Surrogate-model predictions

Calculations on Fd-3m PrPt2(110) on Cmcm CaAg(001) with ML-predicted r2SCAN+rVV10 yield a work of separation of 2.3 J/m².